Estimated by a model fitted to DFT

Calculations on substitutional C on the Si site next to substitutional Na on the Si site in beta-silicon nitride (space group P6<sub>3</sub>/m, #176) with ML-estimated HSE06 (remark: shallow levels aren't counted) yield a (-3/-2) level's depth below the conduction band minimum of 3.01 eV. With ML-estimated HSE06, we obtain for substitutional Ge on the Ga site next to substitutional Ta on the Ga site in monoclinic gallium oxide (remark: shallow levels aren't counted) a (+2/+3) level relative to the valence band maximum of 3.01 eV. With ML-HSE06, we obtain for substitutional Ti on the Hf site next to substitutional W on the Hf site in baddeleyite-type hafnium oxide (remark: shallow levels aren't counted) a (0/+1) level relative to the valence band maximum of 3.45 eV. Calculations on substitutional Li on the Si site next to substitutional P on the O site in alpha-quartz silica with ML-HSE06 yield a binding energy (energy released on pairing) for (Li<sub>Si</sub>-P<sub>O</sub>)′′′′ formed from Li<sub>Si</sub>′′′ + P<sub>O</sub>′ of -1.38 eV. Calculations on substitutional S on the O site next to an In vacancy in bixbyite indium oxide (space group Ia-3, #206) with surrogate HSE06 (remark: shallow levels aren't counted) yield a (+2/+3) level's depth below the conduction band minimum of 0.92 eV. Calculations on substitutional Ge on the Al site next to substitutional Ta on the Al site in theta-alumina with surrogate HSE06 yield a binding energy (energy released on pairing) for (Ge<sub>Al</sub>-Ta<sub>Al</sub>)<sup>•</sup> formed from Ge<sub>Al</sub><sup>•</sup> + Ta<sub>Al</sub><sup>×</sup> of 0.52 eV. With ML-estimated HSE06, we obtain for substitutional Li on the Ge site next to the Na interstitial in quartz-type germanium dioxide a binding energy (energy released on pairing) for (Li<sub>Ge</sub>-Na<sub>i</sub>)′ formed from Li<sub>Ge</sub>′′ + Na<sub>i</sub><sup>•</sup> of 2.62 eV. With surrogate HSE06, we obtain for substitutional As on the Si site next to substitutional Zn on the C site in 4H-silicon carbide a binding energy (energy released on pairing) for (As<sub>Si</sub>-Zn<sub>C</sub>)<sup>×</sup> formed from As<sub>Si</sub><sup>•</sup> + Zn<sub>C</sub>′ of 1.28 eV. With ML-r2SCAN, we obtain for the W–vacancy pair moving on the Zn sublattice in zincblende zinc selenide (neutral charge state) a migration barrier of 1.92 eV. With surrogate HSE06, we obtain for substitutional Si on the Ga site next to a Ga vacancy in wurtzite gallium nitride (remark: shallow levels aren't counted) a (-2/-1) level's depth below the conduction band minimum of 1.32 eV. Calculations on substitutional As on the Zr site next to an O vacancy in monoclinic zirconia with ML-predicted HSE06 (remark: shallow levels aren't counted) yield a (-3/-2) level relative to the valence band maximum of 4.59 eV. With ML-predicted HSE06, we obtain for Pd at a substitutional site next to interstitial C in diamond (carbon) (remark: shallow levels aren't counted) a (+1/+2) level relative to the valence band maximum of 0.5 eV. With estimated HSE06, we obtain for substitutional Mg on the Mo site next to the Cu interstitial in 2H-molybdenum disulfide a binding energy (energy released on pairing) for (Mg<sub>Mo</sub>-Cu<sub>i</sub>)′′ formed from Mg<sub>Mo</sub>′′′ + Cu<sub>i</sub><sup>•</sup> of 1.67 eV. Calculations on substitutional Ca on the Ga site next to substitutional Ca on the Ga site in ZB gallium arsenide with estimated HSE06 yield a binding energy (energy released on pairing) for (Ca<sub>Ga</sub>-Ca<sub>Ga</sub>)<sup>×</sup> formed from Ca<sub>Ga</sub>′ + Ca<sub>Ga</sub>′ + 2 h⁺ of -0.01 eV. With surrogate HSE06, we obtain for substitutional Ge on the Zr site next to substitutional S on the O site in ordered Hf<sub>0.5</sub>Zr<sub>0.5</sub>O<sub>2</sub> (space group Pc, #7) (modeled as an ordered alloy) a binding energy (energy released on pairing) for (Ge<sub>Zr</sub>-S<sub>O</sub>)<sup>••••••</sup> formed from Ge<sub>Zr</sub><sup>×</sup> + S<sub>O</sub><sup>••••••</sup> of 1.91 eV. With estimated HSE06, we obtain for La migration by the interstitial mechanism in BN (space group F-43m) (zinc-blende, charge +3) a migration barrier of 3.07 eV. With ML-predicted HSE06, we obtain for substitutional C on the Be site next to substitutional Sr on the Be site in wurtzite beryllium oxide a binding energy (energy released on pairing) for (C<sub>Be</sub>-Sr<sub>Be</sub>)′′′′ formed from C<sub>Be</sub>′′′′ + Sr<sub>Be</sub><sup>×</sup> of 1.98 eV. With ML-predicted HSE06, we obtain for substitutional Be on the Sc site next to substitutional N on the O site in cubic scandium oxide a binding energy (energy released on pairing) for (Be<sub>Sc</sub>-N<sub>O</sub>)′′ formed from Be<sub>Sc</sub>′ + N<sub>O</sub>′ of -0.17 eV. With ML-estimated HSE06, we obtain for the Mn interstitial next to the Na interstitial in diamond cubic silicon (space group Fd-3m, #227) (remark: shallow levels aren't counted) a (0/+1) level relative to the valence band maximum of 1.06 eV. Calculations on substitutional As on the N site next to substitutional Be on the Al site in wurtzite aluminum nitride (space group P6<sub>3</sub>mc, #186) with ML-predicted HSE06 (remark: shallow levels aren't counted) yield a (0/+1) level relative to the valence band maximum of 1.56 eV. Calculations on Cl on O's site next to S on O's site in rutile SnO2 (space group P42/mnm) with surrogate HSE06 yield a binding energy (energy released on pairing) for (Cl<sub>O</sub>-S<sub>O</sub>)<sup>•••••••</sup> formed from Cl<sub>O</sub><sup>•</sup> + S<sub>O</sub><sup>••••••</sup> of -1.2 eV. With ML-HSE06, we obtain for substitutional N on the O site next to interstitial O in wurtzite zinc oxide (space group P6<sub>3</sub>mc, #186) (remark: shallow levels aren't counted) a (+3/+4) level relative to the valence band maximum of 0.16 eV. Calculations on W migration by the interstitial mechanism in SnO (space group P4/nmm) (tetragonal, charge 0) with ML-estimated r2SCAN yield a migration barrier of 1.27 eV. Calculations on Ta on In's site next to a vacancy of P in zinc-blende InP (space group F-43m) with ML-HSE06 yield a binding energy (energy released on pairing) for Fermi energy at the valence band edge of -0.99 eV.